A fitted model's guesses for known or invented materials (not calculations).

F₂Mg₂Mn₂OTe₂ [No. 139], diffusion of interstitial F, ion charge: -1, path: the easiest | ML-r²SCAN on a learned potential's paths | migration energy barrier: 0.4 eV
YScInN3 [P-6m2], (20-21) surface | an ML model of the study of adsorption in HSE06+D4 (starting from r²SCAN's structures) | adsorption energy E_ads of CO calculated using HSE06 with the D4 dispersion correction: -1.8 eV
Ag₂BaSSe₃Si [No. 8] | ML-r²SCAN+rVV10 and HSE06 | static dielectric constant ε_0: 11
BL PdTe | ML-r²SCAN+rVV10 (remark: this method failed a lab check) | ideal work of separation: 0.76 J/m2